Output of a DFT surrogate for known or invented materials (not simulated directly):

compound & symmetry & case & theory & remark & result \\
\hline
Fe3Rh2 & I4/mmm & (112) surface & ML-DFT (r2SCAN) & - & electron work function 4.28 eV \\
Zr2Ni3Sn5 & Cmc21 & - & ML-DFT (r2SCAN) & - & shear modulus G 50 GPa \\
RaMgO2 & P4/nmm & - & ML-DFT (r2SCAN) & - & electronic dielectric constant 3.81 \\
(20$\bar{2}$3) Pd$_2$InSe$_3$ surface & #164 & - & ML-r2SCAN+rVV10 & - & electron work function 5.07 eV \\
ZrSiTe–monolayer Bi$_2$Se$_3$ interface & - & - & ML-r2SCAN+rVV10 with HSE06 band edges & this method failed a lab check & electron injection barrier -0.40 eV \\
beta-lutetium disilicate & - & neutral Lu monovacancy (V$_\text{Lu}$), lutetium chemical potential at its upper limit & ML-DFT (r2SCAN) & - & formation energy 15.46 eV \\
BaAl2Ti2O8 & C2/c & - & ML-G0W0 with spin-orbit coupling & - & predicted VBM–CBM gap 7.51 eV \\
CeTh$_7$O$_{16}$ & #225 & - & ML-r2SCANh & without LO-TO splitting & top zone-centre optical mode 583 1/cm \\
(1 1 2) SrMn$_4$V$_{12}$Ge$_4$ surface & #107 & - & ML-DFT (r2SCAN) & - & surface energy σ 1.78 J m-2 \\
fcc gold & - & dilute Pd dopant & ML-DFT (r2SCAN) & - & heat of solution ΔH$_{sol}$ from the pure element -0.25 eV \\
Ga$_2$GeTe & #122 & N on the Te site (N$_\text{Te}$) & ML-r2SCAN+rVV10 with HSE06 band edges & further charges may be stable & acceptor level (0/-1) above E$_v$ 0.00 eV \\
LaGe$_4$Ga$_8$ & #139 & - & ML-DFT (r2SCAN) & - & average linear thermal expansion coefficient at 300 K 20.8 ppm/K \\